Surrogate-model predictions

We ran ML-estimated r²SCAN+rVV10 on I41/amd BaCu2O2(001) on P4mm PbTiO3(100) and found that its ideal work of separation is 2.48 J/m².
When I4/mmm TiH₂(112)/P6₃/mmc Mg(0001) is calculated with ML-estimated r²SCAN+rVV10, the ideal work of separation is 1.47 J/m².
We ran ML-estimated r²SCAN+rVV10 on Cmcm CaTi₂O₄(021)/P6₃/mmc Co(0001) and found that its ideal work of separation is 3.48 J/m².
We ran ML-estimated r²SCAN+rVV10 on Fd3̄m C(100)/Fm3̄m CaF₂(110) and found that its ideal work of separation is 0.59 J/m².
When P3̄m1 ZrTe₂(0001)/P6/mmm CoSn(101̄0) is calculated with ML-estimated r²SCAN+rVV10, the ideal work of separation is 1.03 J/m².
When P6₄22 TaSi₂(101̄0)/Pm3̄m SrHg(100) is calculated with ML-estimated r²SCAN+rVV10, the ideal work of separation is 2.14 J/m².
When Ibam Ba₂ZnBi₂(110)/P6₃/m Si₃N₄(112̄0) is calculated with ML-estimated r²SCAN+rVV10, the ideal work of separation is 1.82 J/m².
When Pm3̄m BaZrO₃(110)/I4̄2d AgInS₂(101) is calculated with ML-estimated r²SCAN+rVV10, the ideal work of separation is 0.98 J/m².